Surrogate-model predictions for real and hypothetical materials (not simulated directly)

With ML-r2SCAN meta-GGA, we obtain for a-Se₀.₆₄Ag₀.₂₄Te₀.₁₂ (remark: a learned potential made the glass) a static relative permittivity of 22.8. Calculations on Ge at the As position in RbAsS₂ (space group P-1) with ML-r2SCAN+rVV10 with HSE06 band edges (remark: further charges may be stable) yield a (0/−1) CTL above the VBM of 1.27 eV. Calculations on Au with Pt in solid solution (400 K) with ML-r2SCAN meta-GGA yield a free energy change per solute atom on segregation from the bulk to grain boundaries of -0.06 eV. Calculations on LuCuSe₂ (space group C2/m) (T = 300 K) with ML-r2SCAN meta-GGA yield an isotopically pure κ_ph of 2.33 W/m·K. Calculations on zircon-type SmVO₄ with ML-r2SCAN meta-GGA (remark: without LO-TO splitting) yield a highest optical phonon frequency at Γ of 907 cm-1. With ML-r2SCAN+rVV10, we obtain for the (131) surface plane of C₁₄H₈Cl₄K₂O₅ (space group C2/c) a surface energy per unit area of 0.17 J m⁻². Calculations on Y₂Mg₃Te₂S₂ (space group Pmma) with ML-r2SCAN meta-GGA yield a plasma frequency ω_p of 2.44 eV. Calculations on Mg₁₂Co₈At₇O₂₁ (space group P2) with ML-r2SCAN+U yield a m_h* of 1.33 m_0.